- CoAsS₃ homobilayer: ML-r²SCAN+rVV10 (remark: this method failed a lab check) work of separation 0.347 J/m²
- amorphous As74Al26 oxide: ML-DFT (r2SCAN) (remark: a learned potential made the glass) static dielectric constant 7.27
- CaLaIn₂ [I4/mmm]: ML-DFT (PBEsol) shear modulus 23.7 GPa
- Zr5Te3S [P63/mcm], (10-10) surface: ML-r²SCAN+rVV10 work function 3.93 eV
- MnCoOsAl [F4̄3m]: ML-DFT (r2SCAN) formation energy -0.31 eV per atom
- cubic Fe(100)/tetragonal ZrO₂(001) contact: ML-r²SCAN+rVV10 with HSE06 band edges (remark: this method failed a lab check) electron barrier 1.17 eV
- PbAs₂Te₄ homobilayer: ML-r²SCAN+rVV10 (remark: this method failed a lab check) work of separation 0.342 J/m²
- tetragonal Ga₂AsP(100) [zincblende (110)] covered by hexagonal NbN(101̄1): ML-r²SCAN+rVV10 (remark: this method failed a lab check) work of separation 2.65 J/m²
- cubic CuCl(110) covered by ferroelectric orthorhombic HfO₂(110): ML-r²SCAN+rVV10 (remark: this method failed a lab check) work of separation 1.11 J/m²
- amorphous C83N17 at 2.521 g/cm³: ML-r²SCAN+rVV10 (remark: a learned potential made the glass) formation energy 0.33 eV/atom
- Na₂In₅Sb₃Te₄ [I4̄m2]: ML-r²SCAN+rVV10 bulk modulus 31.8 GPa
- Y₀.₆₄Si₀.₂B₀.₁₆O₁.₆ glass: ML-DFT (r2SCAN) (remark: a learned potential made the glass) static dielectric constant 13.4
- SmNiBC [P4/nmm], neutral C vacancy, C-rich: ML-DFT (r2SCAN) formation energy 1.08 eV
- orthorhombic Ta₃N₅(001) covered by CaAu₂P₄(111) [Fddd]: ML-r²SCAN+rVV10 (remark: this method failed a lab check) work of separation 1.62 J/m²
- amorphous Si75Ge22Ni3 oxide: ML-r²SCAN+rVV10 (remark: a learned potential made the glass) density 2.59 g/cm³
- YHfLaOxNy glass (Y:Hf:La = 45:35:20, O:N = 50:50): ML-r²SCAN+rVV10 (remark: a learned potential made the glass) Young's modulus 107 GPa
- Si₀.₂₂As₀.₂₁Sb₀.₀₆Se₀.₅₁ glass: ML-r²SCAN with HSE06's shift (remark: a learned potential made the glass; this method failed a lab check) predicted Tauc gap 1.75 eV
- film of orthorhombic SrCaSi(001) on hexagonal MoSe₂(0001): ML-r²SCAN+rVV10 with HSE06 band edges valence offset (film less substrate) 0.92 eV
- Ge₀.₁₉Sb₀.₁₆Se₀.₆₅ glass: an ML model of a learned potential density 4.45 g/cm³
- monolayer MoSi2N4 on RuO2(110): ML-r²SCAN+rVV10 unrelaxed work of separation 0.39 J/m²
- In₂TiSe₅ [C2/m]: ML-DFT (r2SCAN) electronic permittivity 11.1
- Ti₀.₄₈Hf₀.₂₄Si₀.₂₂La₀.₀₆O₁.₉₇ glass: ML-r²SCAN with HSE06's shift (remark: a learned potential made the glass; this method failed a lab check) predicted Tauc gap 4.32 eV
- CsBr₃ [Pnma]: ML-r²SCAN+rVV10 (remark: without LO-TO splitting) highest zone-center phonon 204 cm⁻¹
- Si₀.₇₇La₀.₂₃O₁.₈₈₅ glass: ML-hybrid DFT (HSE06) (remark: a learned potential made the glass) predicted gap with tail states 5.83 eV